These calculated values have been blurred a little, so none is exact

approximate HSE06 run on polar orthorhombic HfO2, Zr on Hf's site next to interstitial H finished: pair binding energy at total charge +1 = -0.15 eV